Output of a DFT surrogate (not simulated directly)

Y5IrAg4 (space group No. 123) was studied in ML-r²SCAN, where its states at Fermi level equals 0.64 per eV per atom.

Ta5Mo (space group No. 52) was studied in ML-r²SCAN, where its states at Fermi level equals 1.04 per eV per atom.

Within ML-r²SCAN, Cr2Si (space group P-31m) is found to have a states at Fermi level of 0.498 per eV per atom.

BaInAs (space group P-6m2) was studied in ML-r²SCAN, where its states at Fermi level equals 0.086 per eV per atom.